Estimates for ideal, clean interfaces

Crystal & Theory & Remark & Ideal work of separation [J m-2] \\
\hline
V3Ge(111) on a LiZn(111) substrate & ML-r2SCAN+rVV10 & - & 2.31 \\
YRh2(111) on a LiBr(100) substrate & ML-r2SCAN+rVV10 & this method failed a lab check: work of separation & 0.85 \\
P21/m Zn3Mo2O9(001) on P-3m1 CaMg2As2(0001) & ML-r2SCAN+rVV10 & - & 1.13 \\
PaN(100) on a ZnGa2Se4(100) substrate & ML-r2SCAN+rVV10 & this method failed a lab check: work of separation & 1.13 \\